Calculated results with some random noise added

HfO2 [Pca21, orthorhombic], (Y(Hf) + N(O)) complex by approximate HSE → trap level E_t − E_v (1+/2+) 1.94 eV
wurtzite GaN [P63mc], Be on Ga's site next to a vacancy of Ga by approximate HSE (remark: Be_Ga–v_Ga(+2) can rearrange into a lower defect; the host may rearrange around Be_Ga–v_Ga(+2); Be_Ga–v_Ga can rearrange into a lower defect) → binding energy of the complex (E_F at the VBM, energy released on pairing) 1.71 eV